Estimates from a network trained on simulations for real and hypothetical materials (not first-principles results).

[ML-r2SCAN meta-GGA] Zr3Al2Te2 in Immm, (001) surface: specific surface energy = 0.15 J/m²
[ML-r2SCAN meta-GGA] LiMgPdIn in I4/mcm: ρ(300 K) = 8.3 μΩ·cm
[ML-r²SCAN+rVV10 with HSE06 band edges] Mo3Ga(111) [Pm-3n]/Bi2S3(101) [Pnma] (remark: this method failed a lab check): barrier height ΦBn = 0.06 eV
[ML-r²SCAN+rVV10 with HSE06 band edges] Fe(110)/BeO(11−20): barrier height ΦBn = 4.96 eV